{"formula": "Ho2Mn3Co7", "sg": "P3m1", "case": "(11-20) surface", "xc": "ML-r2SCAN", "surface formation energy [J m-2]": 1.92}